Estimated by a model fitted to DFT

P63/mmc Hf(10-10) on R-3m As(0001) by ML-estimated r2SCAN+rVV10 => work of separation 2.85 J/m²
P4/nmm ZrS(001) on Fm-3m SrF2(111) by ML-estimated r2SCAN+rVV10 (remark: this method failed a lab check: work of separation) => work of separation 0.58 J/m²
TaNi2(110)/In(110) interface by ML-estimated r2SCAN+rVV10 => work of separation 2.56 J/m²
BeO(10-10)/MgBr2(0001) interface by ML-estimated r2SCAN+rVV10 => work of separation 0.24 J/m²
Cs2PtC2(10-10)/CdP2(110) interface by ML-estimated r2SCAN+rVV10 => work of separation 0.62 J/m²
Fd-3m Bi2Ir2O7(111) on R-3m RbNdSe2(0001) by ML-estimated r2SCAN+rVV10 (remark: this method failed a lab check: work of separation) => work of separation 0.59 J/m²
LaGaO3(001)/Na2S(110) interface by ML-estimated r2SCAN+rVV10 => work of separation 1 J/m²
P4/mmm CoPt(100) on P4/mmm TaRu(110) by ML-estimated r2SCAN+rVV10 => work of separation 5.06 J/m²
Cmcm LaRh(010) on P63mc Ru7B3(10-10) by ML-estimated r2SCAN+rVV10 => work of separation 2.88 J/m²
Sn(100) on GeO2(110) (rutile structure) by ML-estimated r2SCAN+rVV10 (remark: this method failed a lab check: a work of adhesion's change between two substrates) => work of separation 0.74 J/m²
Sb2S3(100)/RbGeI3(100) interface by ML-estimated r2SCAN+rVV10 => work of separation 0.29 J/m²
Im-3m Nb(110) on P-1 In4Sn3O12(001) by ML-estimated r2SCAN+rVV10 (remark: this method failed a lab check: work of separation) => work of separation 3.57 J/m²
P63/mmc MnBi(10-10) on P63cm YInO3(10-10) by ML-estimated r2SCAN+rVV10 (remark: this method failed a lab check: work of separation) => work of separation 0.86 J/m²
fcc Co(100)/GeS(100) interface by ML-estimated r2SCAN+rVV10 (remark: this method failed a lab check: work of separation) => work of separation 1.91 J/m²
Fe(110) on NbN(110) (rock salt structure) by ML-estimated r2SCAN+rVV10 (remark: this method has passed no lab check, and failed one on pairs that react) => work of separation 4 J/m²
YPd3(111)/Re(10-11) interface by ML-estimated r2SCAN+rVV10 => work of separation 4.14 J/m²